Rough figures, taken from calculations and perturbed at random.

The approximate PBE0 number for the (1+/2+) CTL above the VBM of the magnesium-carbon pair (Mg_{Al}–C_{O}) in α-Al2O3 (R-3c) is 3.6 eV.
Method: approximate HSE; property: (0/1+) CTL above the VBM; structure: the nitrogen-gallium pair (N_{i}–Ga_{Al}) in AlN; value: about 2.49 eV.
The approximate HSE prediction for the (0/2+) CTL above the VBM of C on Si's site next to interstitial O in beta-Si3N4 (P63/m) (remark: C_Si–O_i(+2) can rearrange into a lower defect; C_Si–O_i(0) can rearrange into a lower defect; C_Si–O_i can rearrange into a lower defect; the host may rearrange around C_Si–O_i(+2)) is -0.21 eV.
For the phosphorus-fluorine pair (P_{Si}–F_{C}) in 4H-SiC, the (0/1+) CTL above the VBM expected from approximate r²SCAN is 2.07 eV.
According to approximate HSE, the (1-/0) CTL above the VBM for the phosphorus-manganese pair (P_{N}–Mn_{Ga}) in GaN equals about 2.1 eV.
The (2-/1-) CTL above the VBM that approximate HSE assigns to a germanium vacancy in rutile GeO2 (P42/mnm) (remark: the host may rearrange around v_Ge(-1); v_Ge can rearrange into a lower defect) is about 1.68 eV.
The approximate HSE functional places the (2-/0) CTL above the VBM for the hydrogen-nitrogen pair (H_{i}–N_{O}) in o-HfO2 (Pca21) at 4.5 eV.
Here the (3+/4+) CTL above the VBM for N on O's site next to interstitial H in cubic Y2O3 (Ia-3) is given by approximate PBE0 as about 1.47 eV.
The (0/1+) CTL above the VBM that approximate PBE0 assigns to the hydrogen-nitrogen pair (H_{i}–N_{O}) in MgO is about 0.55 eV.
The approximate PBE0 data give the (1+/2+) CTL above the VBM for the zirconium-tungsten pair (Zr_{Hf}–W_{Hf}) in monoclinic HfO2 (P21/c) as about 3.48 eV.
Approximate HSE (1-/0) CTL above the VBM for the oxygen-vacancy pair (O_{i}–V_{Si}) in 4H-SiC (remark: v_Si–O_i(0) can rearrange into a lower defect; v_Si–O_i can rearrange into a lower defect): 1.76 eV.
The approximate HSE prediction for the (2-/0) CTL above the VBM of Cl on O's site next to N on O's site in α-Al2O3 (R-3c) (remark: the host may rearrange around Cl_O–N_O(-2); at or just beyond a band edge in HSE06) is about 7.96 eV.
The (0/2+) CTL above the VBM for the hydrogen-fluorine pair (H_{i}–F_{O}) in MgO, according to approximate r²SCAN, is 3.1 eV.
